Machine-learning estimates, not calculations

surrogate r²SCAN+rVV10 gives tetragonal Hf2Si(101) deposited on rhombohedral RbNdO2(10-14) (remark: this method failed a lab check: work of separation) a work of separation of 1.21 J/m².

surrogate r²SCAN+rVV10 predicts that cubic BaSnO3(110) deposited on tetragonal AcOCl(001) has a work of separation of 1.25 J/m².

surrogate r²SCAN+rVV10 gives P63/mmc Ru(0001) on P-3m1 CaCd2As2(0001) (remark: this method failed a lab check: work of separation) a work of separation of 1.96 J/m².

surrogate r²SCAN+rVV10 predicts that cubic LaRh2(111) deposited on cubic RbHgF3(110) (remark: this method failed a lab check: work of separation) has a work of separation of 3.11 J/m².

surrogate r²SCAN+rVV10 predicts that hexagonal Tb(10-10) deposited on rhombohedral AlF3(01-12) (remark: this method failed a lab check: work of separation) has a work of separation of 1.29 J/m².

surrogate r²SCAN+rVV10 predicts that tetragonal Pa(110) deposited on cubic TiRe(100) has a work of separation of 5.84 J/m².

surrogate r²SCAN+rVV10 predicts that hexagonal Ho(10-10) deposited on cubic YZn(110) has a work of separation of 2.21 J/m².

surrogate r²SCAN+rVV10 gives Cu(111) on Ta2Si(112) (remark: this method has passed no lab check, and failed one on pairs that react) a work of separation of 3.53 J/m².